Learned estimates of DFT results for possibly hypothetical materials (not calculations)

InGaAl2S4 (space group I422), at 300 K
functional: ML-r²SCAN
lattice thermal conductivity without isotope scattering: 2.14 W/(m·K)

Ca3Sn2O7 (space group Cmc2_1), point defect V_Ca, in the growth that favours it most
functional: ML-r²SCAN with HSE06 band edges
remark: further charges may be stable
formation energy for E_F in the middle of the band gap: 2.61 eV

Sb2Te3 monolayer supported on W(100)
functional: ML-r²SCAN+rVV10 with HSE06 band edges
remark: this method failed a lab check
barrier height Φ_Bn: -0.09 eV

ScNiSi deposited on AlGaN2(10-10)
functional: ML-r²SCAN with HSE06 band edges
remark: this method failed a lab check
barrier height Φ_Bn: 1.93 eV

columbium, dilute Sn dopant
functional: ML-r²SCAN
heat of solution ΔH_sol from the pure element: -0.80 eV

(10-14)-oriented La4YNi3Se6S4 surface (space group R-3m)
functional: ML-r²SCAN+rVV10
workfunction: 4.68 eV

V2AlC deposited on CdS(0001)
functional: ML-r²SCAN with HSE06 band edges
remark: this method failed a lab check
barrier height Φ_Bn: -0.18 eV

a-Ga-Ca-Hf-O (cation ratio Ga:Ca:Hf = 59:33:8)
functional: ML-r²SCAN+rVV10
remark: a learned potential made the glass
mass density: 4.84 g/cm^3

iridium (space group Fm-3m), dilute Sc dopant
functional: ML-r²SCAN
heat of solution ΔH_sol from the pure element: -2.41 eV

Ba2YGaTe5 (space group Cmc2_1), point defect K_Ba, in the growth that favours it most
functional: ML-r²SCAN+rVV10 with HSE06 band edges
remark: further charges may be stable
formation energy for E_F in the middle of the band gap: 0.37 eV

K(110) on a brookite-structured TiO2(001) substrate
functional: ML-r²SCAN+rVV10 with HSE06 band edges
barrier height Φ_Bn: 0.20 eV

(211)-oriented ScNiB4 surface (space group Pbam)
functional: ML-RPBE
DFT-RPBE adsorption energy E_ads of N: -1.09 eV

B4As3P (space group Pmn2_1)
functional: ML-r²SCAN+rVV10
bulk modulus K: 149 GPa

CoSi(110)/FeNi3(110)
functional: ML-r²SCAN+rVV10
remark: this method failed a lab check
work of separation per unit area: 4.21 J/m2

(110)-oriented LiRu3 surface (space group Imm2)
functional: ML-r²SCAN
surface energy: 2.15 J/m2

(001)-oriented Ba2RhSn2 surface (space group P2_1/m)
functional: ML-r²SCAN
surface energy: 0.45 J/m2